Estimates, from a fitted model

# ML-estimated formation enthalpy [eV per atom]
Nb2Pb2O7 -2.28
CsLiSi₂O₅ -2.92
K₀.₃Ti₃.₇Fe₀.₈₈O₈ -3.02
SmZr3 -0.04
ZnH₂ 0.04
Ho₂Al₁₁Co₃Cu₂ -0.47
Cd₂S₆ -0.39
Cs₃As₅O₁₄ -1.67
Nd₂CrO₆ -2.97
BiSeCl -0.67
Ta2AlF13 -3.43
HgPb -0.05
FeNi8 -0.08
Y₄C₃S₁₂ -1.21
TiC0.1922N0.7688 -1.66
La₃Fe₅S₁₂ [R3̄, rhombohedral] -1.30
SI 0.05
La₃Cd₃Br₂ [C2/m, monoclinic] -1.00
Li(AgS)₂ -0.53
BaO₃ -1.63
TlIO₂Cl₂ [Pca2₁, orthorhombic] -0.64
Cu12As4Se13 -0.19
BeAs -0.25
Ge4Mo9 -0.17